ML-r²SCAN predicts that a neutral P-site vacancy (V_P) in AlCo2Si4NiP4 (R3m) (P-rich) has an energy of formation of 2.0 eV.
ML-r²SCAN predicts that a neutral Si-site vacancy (V_Si) in TiPdSi (titanium palladium silicide) (Pnma) (Si-rich) has an energy of formation of 3.2 eV.
ML-r²SCAN gives a neutral O-site vacancy (V_O) in ScIn2CrO6 (scandium indium chromium oxide) (R3) (O-rich) an energy of formation of 4.9 eV.
ML-r²SCAN predicts that a neutral N-site vacancy (V_N) in LaHf6N9 (lanthanum hafnium nitride) (P-31m) (N-rich) has an energy of formation of 3.6 eV.
ML-r²SCAN gives a neutral Cd-site vacancy (V_Cd) in CdSiAsP (I2_12_12_1) (Cd-rich) an energy of formation of 2.7 eV.
ML-r²SCAN gives a neutral Zn vacancy in ZnTeO4 (P21/c) (Zn-rich) an energy of formation of 6.9 eV.
ML-r²SCAN gives a neutral Hf-site vacancy (V_Hf) in ScHfB4 (scandium hafnium boride) (R3) (Hf-rich) an energy of formation of 5.6 eV.
ML-r²SCAN+rVV10 predicts that a neutral Cu vacancy in KLu3Cu2Te6 (I-4m2) (Cu-rich) has an energy of formation of 0.0 eV.